{"formula": "MgPd(111) on Pd₂B(110)", "xc": "ML-r2SCAN+rVV10", "remark": "this method failed a lab check", "work of separation [J/m²]": 2.9}
{"formula": "Ti(101̄1) on Cu₂SiS₃(010)", "xc": "ML-r2SCAN+rVV10", "remark": "this method failed a lab check", "work of separation [J/m²]": 3.3}
{"formula": "cubic GaN(100) on NbAs(001)", "xc": "ML-r2SCAN+rVV10", "remark": "this method failed a lab check", "work of separation [J/m²]": 5.0}
{"formula": "cubic GaN(110) on BaMg₂Bi₂(0001)", "xc": "ML-r2SCAN+rVV10", "remark": "this method failed a lab check", "work of separation [J/m²]": 1.3}
{"formula": "HoAuSn(110) on NbRuSb(100)", "xc": "ML-r2SCAN+rVV10", "remark": "this method failed a lab check", "work of separation [J/m²]": 2.6}
{"formula": "Li(110) on BeSe(100), fit 2", "xc": "ML-r2SCAN+rVV10", "remark": "this method failed a lab check", "work of separation [J/m²]": 1.3}
{"formula": "Pnma PtSi(100) on P212121 Ag2GeO3(010)", "xc": "ML-r2SCAN+rVV10", "remark": "this method failed a lab check", "work of separation [J/m²]": 2.6}
{"formula": "ZrSiO₄(100) on AlN(112̄0), fit 2", "xc": "ML-r2SCAN+rVV10", "remark": "this method failed a lab check", "work of separation [J/m²]": 1.8}
{"formula": "NbGa₃(101) on MgB₇(010)", "xc": "ML-r2SCAN+rVV10", "remark": "this method failed a lab check", "work of separation [J/m²]": 2.6}
{"formula": "I41/amd Sn(100) on Fm-3m BaSe(100)", "xc": "ML-r2SCAN+rVV10", "remark": "this method failed a lab check", "work of separation [J/m²]": 0.5}
{"formula": "SnTe(100) on Ta₂O₅(100)", "xc": "ML-r2SCAN+rVV10", "remark": "this method failed a lab check", "work of separation [J/m²]": 0.4}
{"formula": "P-3m1 Ge2Sb2Te5(0001) on Fm-3m HfN(100)", "xc": "ML-r2SCAN+rVV10", "remark": "this method failed a lab check", "work of separation [J/m²]": 1.2}